Machine-learning estimates, not calculations

[ML-r2SCAN+rVV10] Y (0001)/YVO4 (100) stack (remark: this method failed a lab check: a work of adhesion's change between two substrates): interfacial work of separation = 2.3 J m-2
[ML-r2SCAN+rVV10] RuP2 (010) (Pnnm) with a ZrO2 (110) (Pca2_1) overlayer: interfacial work of separation = 1.4 J m-2
[ML-r2SCAN+rVV10] AlTi4N3 (0001) (P6_3/mmc) with a Ru (10-10) (P6_3/mmc) overlayer: interfacial work of separation = 6.2 J m-2
[ML-r2SCAN+rVV10] FeNi3 (110) (Pm-3m) with a Mo3Te4 (01-12) (R-3) overlayer: interfacial work of separation = 2.1 J m-2
[ML-r2SCAN+rVV10] Nb6C5 (11-1) (C2/m) with a Cu (100) (Fm-3m) overlayer: interfacial work of separation = 3.2 J m-2
[ML-r2SCAN+rVV10] Se (10-10) (P3_121) with a La2O2S (01-11) (P-3m1) overlayer: interfacial work of separation = 0.4 J m-2
[ML-r2SCAN+rVV10] Fm-3m CaF2(110) on Pnma GdAlO3(100): interfacial work of separation = 1.7 J m-2
[ML-r2SCAN+rVV10] WSi2 (001) (I4/mmm) with a NdCd (111) (Pm-3m) overlayer: interfacial work of separation = 2.8 J m-2
[ML-r2SCAN+rVV10] UO2F2 (0001) (R-3m) with a FeNi3 (100) (Pm-3m) overlayer (remark: this method failed a lab check: work of separation): interfacial work of separation = 1.3 J m-2
[ML-r2SCAN+rVV10] Bi4Ge3O12 (100) (I-43d) with a HfW2 (100) (Fd-3m) overlayer (remark: this method failed a lab check: work of separation): interfacial work of separation = 3.5 J m-2
[ML-r2SCAN+rVV10] PtSe2 (0001) (P-3m1) with a Nb3S4 (10-10) (P6_3/m) overlayer: interfacial work of separation = 1.2 J m-2
[ML-r2SCAN+rVV10] Ag (110) (Fm-3m) with an IrGe4 (10-11) (P3_121) overlayer: interfacial work of separation = 1.7 J m-2
[ML-r2SCAN+rVV10] Mg3Sb2 (10-11) (P-3m1) with an IrO2 (100) (P4_2/mnm) overlayer (remark: this method failed a lab check: work of separation): interfacial work of separation = 2.2 J m-2
[ML-r2SCAN+rVV10] Na3Sb (10-10) (P6_3/mmc) with a ZnS (110) (F-43m) overlayer: interfacial work of separation = 0.5 J m-2
[ML-r2SCAN+rVV10] CaAg (111) (Cmcm) with a Co2MnSi (111) (Fm-3m) overlayer: interfacial work of separation = 2.6 J m-2
[ML-r2SCAN+rVV10] CoF2 (100) (P4_2/mnm) with an YSi2 (103) (I4_1/amd) overlayer (remark: this method failed a lab check: work of separation): interfacial work of separation = 1.1 J m-2